Estimated by a model fitted to DFT

According to estimated HSE06, a pair made of the sodium interstitial and yttrium substituting for aluminum in θ-Al2O3 (No. 12) (remark: shallow levels aren't counted) has a transition level above valence band (+1/-1) of 6.07 eV.
At the ML-predicted HSE06 level, Na on Y's site next to interstitial O in cubic Y2O3 (Ia-3) (remark: shallow levels aren't counted) shows a transition level above valence band (-2/-4) of 2.79 eV.
At the ML-predicted HSE06 level, a pair made of phosphorus substituting for nitrogen and calcium substituting for silicon in beta-Si3N4 (remark: shallow levels aren't counted) shows a transition level above valence band (0/-1) of 2.61 eV.
At the ML-HSE06 level, Zr on Be's site next to a vacancy of O in wurtzite BeO (P63mc) (remark: shallow levels aren't counted) shows a transition level above valence band (-2/-3) of 8.98 eV.
According to ML-HSE06, a pair made of scandium substituting for gallium and oxygen substituting for arsenic in ZB GaAs (remark: shallow levels aren't counted) has a transition level above valence band (+1/-1) of 0.89 eV.
At the ML-predicted HSE06 level, Sr on Ga's site next to a vacancy of Sb in zinc-blende GaSb (F-43m) (remark: shallow levels aren't counted) shows a transition level above valence band (0/-2) of 0.59 eV.
At the ML-HSE06 level, Al on Si's site next to F on Si's site in 3C-SiC (F-43m) (remark: shallow levels aren't counted) shows a transition level above valence band (+2/+1) of 0.71 eV.
At the ML-estimated HSE06 level, K on B's site next to Sb on B's site in BN (F-43m) (remark: shallow levels aren't counted) shows a transition level above valence band (+1/0) of 1.68 eV.